- KMg4P3 (10-14) [#166]: ML-r²SCAN+rVV10 IP 3.79 eV
- Sc4Ti8Mn9Fe3 [#5]: ML-r2SCAN meta-GGA Drude plasma energy ħΩ_p 1.64 eV
- crystalline SnZrC2 on amorphous HfO2: ML-r2SCAN meta-GGA (remark: a learned potential made the glass) work of separation with slabs frozen at the interface geometry 1.52 J/m²
- BaZr2Fe2Rh13 [#64]: ML-r²SCAN+rVV10 predicted band gap 0.00 eV
- Ba4PbSe5 [#166]: ML-HSE06 hybrid DFT predicted band gap 2.70 eV
- Sr4GaSbO8 [P4], (101) surface, from the bulk band edges: ML-HSE06 hybrid DFT IP 5.66 eV
- Ba5Gd2Al6Cr2Te2O18 [#2]: ML-r2SCAN meta-GGA shear elastic modulus 48.8 GPa
- a-Ge–Sb–Se–S (17 at.% Ge, 18 at.% Sb, 45 at.% Se and 20 at.% S): an ML model of a learned potential mass density (ρ) 4.14 g/cc
- YTl2SeI3Br4 [#136]: ML-r²SCAN+rVV10 predicted band gap 1.82 eV
- KCd2Br5 [#11]: ML-r²SCAN+rVV10 hole effective mass 2.58 m_0
- CoPt on CdSe(0001): ML-r²SCAN with HSE06 band edges (remark: this method failed a lab check) barrier height Φ_Bn 0.06 eV
- MnPd2MgSb2 [Pmmn]: ML-r2SCAN meta-GGA shear elastic modulus 31.0 GPa
- Ca8Ga3RhV4O24 [#2]: ML-HSE06, on the structure from r²SCAN+U electronic dielectric constant 5.47
- Ga(010) on RuB2(210) (ruthenium diboride type): ML-r²SCAN+rVV10 (remark: this method failed a lab check) work of separation 2.52 J/m²
- TeO2 [#43], F_Te: ML-HSE06 hybrid DFT (remark: further charges may be stable) transition level ε(+1/0) measured from the VBM 1.13 eV
- Tc2OsP [#187]: ML-r2SCAN meta-GGA ΔH_f -0.28 eV per atom